compound & space group & case & method & remark & result \\
\hline
I4/mmm In(101) on P42/mnm MoO2(100), fit 3 & - & - & ML-r2SCAN+rVV10 & - & ΔΦ (In relative to MoO$_{2}$) -2.24 eV \\
cubic Hg$_{3}$Sb$_{2}$ & Ia$\bar{3}$ & - & ML-DFT (r2SCAN) & - & phonon free energy at 298 K -96 meV/atom \\
trigonal BeO$_{2}$Zn & P3$_{1}$21 & - & ML-DFT (r2SCAN) & - & basal-plane hole effective mass 3.6 m₀ \\
Fr7CsMg16In8Te32 & P21/c & - & ML-GW (G₀W₀@r2SCAN) & - & predicted min. direct gap 2.87 eV \\
Fm-3m TiN(100) on P4/mbm Hf3Si2(100) & - & - & ML-r2SCAN+rVV10 & - & shortest film–substrate distance 2.14 Å \\
DyAgS2 & P212121 & Ag vacancy, in the growth that favours it most & ML-r2SCAN with HSE06 band edges & further charges may be stable & charge-state 0 formation energy (E$_{F}$ at the VB maximum) 0.89 eV \\
tetragonal Fe$_{5}$Si & P4/mmm & V$_{\mathrm{Fe}}^{0}$, Fe-rich growth conditions & ML-DFT (r2SCAN) & - & change in net magnetic moment -1.84 μ_B \\
monoclinic Ba$_{6}$OZn$_{2}$ & P2$_{1}$/c & - & ML-DFT (r2SCAN) & - & universal elastic anisotropy index 0.59 \\
hexagonal Fe$_{6}$Sn$_{6}$Sr & P6/mmm & - & ML-DFT (r2SCAN) & - & absorptive part of the interband relative permittivity at 3 eV 16.5 \\
monoclinic C$_{16}$H$_{14}$CaO$_{8}$ & C2/c & - & ML-r2SCAN with spin–orbit coupling & - & r2SCAN band gap with spin-orbit coupling 3.13 eV \\
tetragonal AgIn$_{3}$Y & I4mm & - & ML-DFT (r2SCAN) & - & real part of the dielectric function at 633 nm -2.9 \\
orthorhombic BaH$_{4}$Ir$_{6}$Sc & Pmmm & - & ML-DFT (r2SCAN) & - & DOS at E$_{F}$ 0.440 per eV per atom \\